Machine-learning estimates, not calculations

| compound | space group | system | theory | charge-conserving binding energy for Ti_In(0) + K_i(+1) → Ti_In–K_i(+1) [eV] |
|---|---|---|---|---|
| zinc-blende InP | F-43m | K at an interstitial site and Ti occupying one In site on neighbouring sites | estimated HSE06 | 0.1 |